Q: What does ML-r2SCAN with HSE06's shift give for Se-Te-Ge glass (41 at.% Te and 13 at.% Ge, balance Se) (remark: a learned potential made the glass; this method failed a lab check)?
A: The estimated optical band gap (Tauc) is 0.9 eV.

Q: What does ML-r2SCAN with HSE06's shift give for Si<sub>33.4</sub>Ca<sub>5.9</sub>O<sub>36.4</sub>N<sub>24.3</sub> glass (remark: a learned potential made the glass; this method failed a lab check)?
A: The estimated optical band gap (Tauc) is 5.3 eV.

Q: What does ML-r2SCAN with HSE06's shift give for amorphous Te0.7La0.21Zr0.09O1.9 (remark: a learned potential made the glass; this method failed a lab check)?
A: The estimated optical band gap (Tauc) is 3.7 eV.

Task: estimate the ML-r2SCAN with HSE06's shift result for amorphous Zr67Hf27La6 oxide (remark: a learned potential made the glass; this method failed a lab check).
Answer: estimated optical band gap (Tauc) 5.2 eV

Task: estimate the ML-r2SCAN with HSE06's shift result for Te-Ge-Se-P glass (25 at.% Ge, 25 at.% Se and 8 at.% P, balance Te) (remark: a learned potential made the glass; this method failed a lab check).
Answer: estimated optical band gap (Tauc) 0.8 eV

Q: What does ML-r2SCAN with HSE06's shift give for amorphous La84W16 oxynitride with 29% N (remark: a learned potential made the glass; this method failed a lab check)?
A: The estimated optical band gap (Tauc) is 3.3 eV.

Task: estimate the ML-r2SCAN with HSE06's shift result for Se-Sb-Te-S glass (24 at.% Sb, 23 at.% Te and 10 at.% S, balance Se) (remark: a learned potential made the glass; this method failed a lab check).
Answer: estimated optical band gap (Tauc) 0.9 eV

Task: estimate the ML-r2SCAN with HSE06's shift result for Se-Ga-Ge glass (18 at.% Ga and 13 at.% Ge, balance Se) (remark: a learned potential made the glass; this method failed a lab check).
Answer: estimated optical band gap (Tauc) 1.6 eV

Task: estimate the ML-r2SCAN with HSE06's shift result for (Si<sub>0.63</sub>Hf<sub>0.37</sub>)O<sub>2</sub> glass (remark: a learned potential made the glass; this method failed a lab check).
Answer: estimated optical band gap (Tauc) 6.2 eV

Task: estimate the ML-r2SCAN with HSE06's shift result for Te-Co-Sn glass (24 at.% Co and 10 at.% Sn, balance Te) (remark: a learned potential made the glass; this method failed a lab check).
Answer: estimated optical band gap (Tauc) 0.9 eV

Q: What does ML-r2SCAN with HSE06's shift give for amorphous Hf59Ti19Ni15Y7 oxide (remark: a learned potential made the glass; this method failed a lab check)?
A: The estimated optical band gap (Tauc) is 4.3 eV.

Q: What does ML-r2SCAN with HSE06's shift give for Si<sub>23.8</sub>Ca<sub>21.1</sub>O<sub>27.5</sub>N<sub>27.5</sub> glass (remark: a learned potential made the glass; this method failed a lab check)?
A: The estimated optical band gap (Tauc) is 4.6 eV.

Q: What does ML-r2SCAN with HSE06's shift give for amorphous Si32Al30Ti22Y16 oxide (remark: a learned potential made the glass; this method failed a lab check)?
A: The estimated optical band gap (Tauc) is 4.5 eV.

Task: estimate the ML-r2SCAN with HSE06's shift result for amorphous Si62Zr27Sb11 oxide (remark: a learned potential made the glass; this method failed a lab check).
Answer: estimated optical band gap (Tauc) 5.4 eV

Q: What does ML-r2SCAN with HSE06's shift give for Hf-Ta-Ti-O glass (cation ratio Hf:Ta:Ti = 81:13:6) (remark: a learned potential made the glass; this method failed a lab check)?
A: The estimated optical band gap (Tauc) is 4.6 eV.

Task: estimate the ML-r2SCAN with HSE06's shift result for non-crystalline In-Ta (21 at.% Ta, balance In) (remark: a learned potential made the glass; this method failed a lab check).
Answer: estimated optical band gap (Tauc) 1.6 eV